Estimates, from a fitted model

Each compound, then its ML-estimated formation enthalpy [eV per atom]
Fe$_{4}$N$_{5}$: -0.07
KS2: -0.80
MoFe: 0.02
Tb$_{5}$B$_{6}$: -0.57
KSe$_{2}$: -0.73
C2/c Ho$_{5}$Os$_{2}$: -0.33
Ta$_{5}$Bi$_{3}$: 0.00
CoBi2S4: -0.39
Co$_{2}$Sb: -0.06
Ag12As4Se13: -0.14
P4/nmm YBrO: -3.31
Tc$_{2}$Au: 0.10
Fm-3m TiCdFe2: -0.11
I4/mcm KCl0.05Br0.95F4: -1.65
V$_{0.9}$W$_{0.1}$O$_{2}$: -2.47
R-3 SiZn$_{2}$Se$_{4}$: -0.76
GaS$_{2}$NCl$_{4}$: -0.55
K$_{3}$EuLu$_{3}$AsO$_{10}$: -3.00
Fm-3m TeH$_{2}$: 0.11
ILaO3: -2.22
Au$_{3}$Sn: -0.10
CoBi: 0.10
BaLa$_{6}$MoPd$_{3}$O$_{16}$: -2.82
Ca$_{6}$Mg$_{2}$ZnN$_{6}$: -0.90
Co$_{2}$InAl: -0.25
H$_{2}$Cu: 0.13
Sm(HO)$_{2}$: -2.27
LiNa$_{3}$O$_{2}$: -1.57
AgBiO$_{2}$: -0.85
AlO: -2.82
P-6 CsNdF$_{4}$: -3.95
CdSeO4: -1.09